Machine-learning estimates, not calculations

TaN(11-20) [P-62m]/L-Mg₂NF(001) stack by ML-estimated r²SCAN+rVV10 (remark: this method failed a lab check: work of separation) -> work of separation 2.06 J/m²